Learned estimates of DFT results for known or invented materials (not first-principles results):

VPd5Au2 [I4/mmm] | ML-r²SCAN | lowest plasmon energy 14.8 eV